Surrogate-model predictions

We ran surrogate r2SCAN+rVV10 on Ti₈Se₃(001)/Co₂FeAl(110) and found that its W_sep is 3.47 J/m^2. We ran surrogate r2SCAN+rVV10 on ZrGe₂(010)/TiN(100) and found that its W_sep is 1.72 J/m^2. When LaPb₃(111)/RuAl(111) is calculated with surrogate r2SCAN+rVV10, the W_sep is 3.05 J/m^2. We ran surrogate r2SCAN+rVV10 on a Nb(110) coating on V₂O₅(001) (shcherbinaite structure) (remark: this method failed a lab check: a work of adhesion's change between two substrates) and found that its W_sep is 3.31 J/m^2. When C2/m Ni3Sn4(20-1) on Im-3m Mo(110) is calculated with surrogate r2SCAN+rVV10, the W_sep is 3.44 J/m^2. We ran surrogate r2SCAN+rVV10 on Pd(001) on Ti-ended Ti3SiC2(0001) (312 MAX structure) (remark: this method has passed no lab check, and failed one on pairs that react) and found that its W_sep is 5.82 J/m^2. We ran surrogate r2SCAN+rVV10 on P-4m2 AlInP2(001) [zincblende (100)] on I4/mmm Sr2TiO4(001) and found that its W_sep is 1.13 J/m^2. We ran surrogate r2SCAN+rVV10 on Fm-3m ThN(100) on P63/mmc Ta3AlC2(0001) and found that its W_sep is 2.5 J/m^2. We ran surrogate r2SCAN+rVV10 on V(110)/Nb₃Pt(110) and found that its W_sep is 4.92 J/m^2. When LaNi₂(111)/Na₂S(111) is calculated with surrogate r2SCAN+rVV10 (remark: this method failed a lab check: work of separation), the W_sep is 0.47 J/m^2. When ZrAl₃(001)/Cu₃Al(021) is calculated with surrogate r2SCAN+rVV10, the W_sep is 2.91 J/m^2. We ran surrogate r2SCAN+rVV10 on Au(100)/BaAgP(0001) (remark: this method failed a lab check: work of separation) and found that its W_sep is 1.04 J/m^2.